# A fitted model's guesses for known or invented materials (not first-principles results)

Pm-3m PbTiO3(100) on P2/c InTaO4(110) by ML-r²SCAN+rVV10 with HSE06 band edges => valence-band edge of PbTiO3 above that of InTaO4 1.58 eV